Estimates for ideal, clean interfaces

According to surrogate r2SCAN+rVV10, R-3m AgScO2(11-20) on P42/mnm MgH2(100) has a work of separation of 1.07 J m-2.